Estimated by a model fitted to DFT

Task: estimate the surrogate HSE06 result for C at an O site paired with W substituting for Hf in baddeleyite-type HfO2.
Answer: neutral-state association energy 3.41 eV